Machine-learning estimates, not calculations

With ML-predicted DFT-HSE06, we obtain for F on N's site next to Ni on Ga's site in wurtzite GaN (P63mc) a binding energy (F_N (q = +2) + Ni_Ga (q = -1) → (F_N-Ni_Ga) (q = +1), energy released on pairing) of 1.66 eV.

Calculations on the oxygen–silicon complex (O_F–Si_F) in calcium difluoride (Fm3̄m) with surrogate DFT-HSE06 yield a binding energy (Fermi level at the conduction band minimum, energy released on pairing) of -0.53 eV.

Calculations on the arsenic–hafnium complex (As_W–Hf_W) in 2H-tungsten(IV) selenide with surrogate DFT-HSE06 yield a binding energy (As_W (q = -1) + Hf_W (q = -1) → (As_W-Hf_W) (q = -2), energy released on pairing) of -0.05 eV.

Calculations on the oxygen–fluorine complex (O_Si–Fᵢ) in 4H-carborundum with surrogate DFT-HSE06 yield a binding energy (O_Si (q = 0) + Fᵢ (q = -1) → (O_Si-Fᵢ) (q = -1), energy released on pairing) of 1.66 eV.

Calculations on the fluorine–potassium complex (F_O–K_Zr) in m-zirconium(IV) oxide with ML-DFT-HSE06 yield a binding energy (Fermi level in the middle of the gap, energy released on pairing) of 1.27 eV.

With surrogate DFT-HSE06, we obtain for Ag on In's site next to Al on In's site in InGaZnO4 (P2/m) (an ordered alloy) a binding energy (neutral defects, energy released on pairing) of 0.3 eV.

Calculations on the carbon–manganese complex (Cᵢ–Mnᵢ) in zinc-blende SiGe (ordered alloy) with ML-DFT-HSE06 yield a binding energy (Fermi level at the valence band maximum, energy released on pairing) of 1.15 eV.

With ML-estimated DFT-HSE06, we obtain for the zirconium–nickel complex (Zr_Ga–Niᵢ) in CuAu-type InGaAs₂ (ordered alloy) a binding energy (Fermi level at the valence band maximum, energy released on pairing) of -0.07 eV.

Calculations on Al on W's site next to Nb on W's site in 2H-WS2 (P63/mmc) with surrogate DFT-HSE06 yield a binding energy (Al_W (q = -2) + Nb_W (q = -1) → (Al_W-Nb_W) (q = -3), energy released on pairing) of -1.05 eV.

With ML-estimated DFT-HSE06, we obtain for Cu on Al's site next to a vacancy of Al in rhombohedral LaAlO3 (R-3c) a binding energy (Cu_Al (q = -1) + V_Al (q = -3) → (Cu_Al-V_Al) (q = -4), energy released on pairing) of -0.21 eV.

Calculations on P on O's site next to Ti on Hf's site in HfO2 (Pca21) with ML-predicted DFT-HSE06 yield a binding energy (P_O (q = +1) + Ti_Hf (q = 0) → (P_O-Ti_Hf) (q = +1), energy released on pairing) of 1.02 eV.

Calculations on the gallium–indium complex (Ga_Hf–In_Hf) in hafnium zirconate (Pc) (ordered alloy) with estimated DFT-HSE06 yield a binding energy (neutral defects, energy released on pairing) of 0.84 eV.

Calculations on the aluminum–arsenic complex (Al_Y–As_O) in cubic yttrium sesquioxide with surrogate DFT-HSE06 yield a binding energy (Al_Y (q = 0) + As_O (q = 0) → (Al_Y-As_O) (q = 0), energy released on pairing) of 1.37 eV.

With estimated DFT-HSE06, we obtain for B on Si's site next to Cl on Si's site in diamond cubic Si (Fd-3m) a binding energy (neutral defects, energy released on pairing) of 1.69 eV.

Calculations on B on Zn's site next to Nb on Zn's site in wurtzite ZnO (P63mc) with estimated DFT-HSE06 yield a binding energy (B_Zn (q = +1) + Nb_Zn (q = +2) → (B_Zn-Nb_Zn) (q = +3), energy released on pairing) of -0.52 eV.

With ML-DFT-HSE06, we obtain for the magnesium–rhenium complex (Mg_Al–Re_Al) in alpha-aluminum(III) oxide a binding energy (Fermi level at the conduction band minimum, energy released on pairing) of -0.74 eV.